Estimated by a model fitted to DFT

{"formula": "Im-3m W(110) on Fm-3m ZrB12(100)", "xc": "ML-r²SCAN+rVV10", "work of separation W_sep [J/m2]": 5.08}
{"formula": "body-centered cubic Li(111)/tetragonal SrHBr(001) stack", "xc": "ML-r²SCAN+rVV10", "remark": "this method failed a lab check: work of separation", "work of separation W_sep [J/m2]": 0.28}
{"formula": "Im-3m Cr(100) on F-43m NbRuSb(110)", "xc": "ML-r²SCAN+rVV10", "remark": "this method failed a lab check: work of separation", "work of separation W_sep [J/m2]": 2.66}
{"formula": "cubic CoAl(110)/cubic ScSb(100) stack", "xc": "ML-r²SCAN+rVV10", "work of separation W_sep [J/m2]": 2.1}
{"formula": "Au(001)/NbB(111) (CrB type)", "xc": "ML-r²SCAN+rVV10", "remark": "this method has passed no lab check, and failed one on pairs that react", "work of separation W_sep [J/m2]": 3.32}
{"formula": "cubic Mg2Si(111)/hexagonal BN(0001) stack", "xc": "ML-r²SCAN+rVV10", "work of separation W_sep [J/m2]": 0.37}
{"formula": "C15 PrPt2(100)/monoclinic Pb2O3(10-1) stack", "xc": "ML-r²SCAN+rVV10", "remark": "this method failed a lab check: work of separation", "work of separation W_sep [J/m2]": 3.33}
{"formula": "Im-3m Li(110) on Pm-3m CsCl(110)", "xc": "ML-r²SCAN+rVV10", "remark": "this method failed a lab check: work of separation", "work of separation W_sep [J/m2]": 0.35}
{"formula": "CaCu5-type YCo5(10-10)/cubic Cu3Au(100) stack", "xc": "ML-r²SCAN+rVV10", "work of separation W_sep [J/m2]": 3.64}
{"formula": "B1 ThSe(100)/cubic InP(100) stack", "xc": "ML-r²SCAN+rVV10", "remark": "this method failed a lab check: work of separation", "work of separation W_sep [J/m2]": 1.36}
{"formula": "cubic Cu3TaS4(100)/orthorhombic Rb2S3(010) stack", "xc": "ML-r²SCAN+rVV10", "work of separation W_sep [J/m2]": 0.94}
{"formula": "Zr(0001)/CaF2(110) (fluorite type)", "xc": "ML-r²SCAN+rVV10", "remark": "this method failed a lab check: a work of adhesion's change between two substrates", "work of separation W_sep [J/m2]": 1.05}
{"formula": "cubic TiRu(100)/cubic RbI(110) stack", "xc": "ML-r²SCAN+rVV10", "remark": "this method failed a lab check: work of separation", "work of separation W_sep [J/m2]": 0.71}
{"formula": "Im-3m V(110) on Fd-3m ZnAl2O4(110)", "xc": "ML-r²SCAN+rVV10", "remark": "this method failed a lab check: work of separation", "work of separation W_sep [J/m2]": 2.61}
{"formula": "orthorhombic Ni3B(001)/orthorhombic ZnGeN2(100) stack", "xc": "ML-r²SCAN+rVV10", "remark": "this method failed a lab check: work of separation", "work of separation W_sep [J/m2]": 3.17}
{"formula": "hexagonal Ru(10-11)/ε-Cu15Si4(110) stack", "xc": "ML-r²SCAN+rVV10", "work of separation W_sep [J/m2]": 4.62}